# Properties predicted by machine learning for known or invented materials (not first-principles results)

With ML-r2SCAN+rVV10, we obtain for Sb (0001) deposited on Li2O (110) (remark: this method failed a lab check) a work of separation of 0.35 J/m². With ML-r2SCAN+rVV10, we obtain for Na (110) deposited on ZnGa2O4 (001) (remark: this method failed a lab check) a work of separation of 1.13 J/m².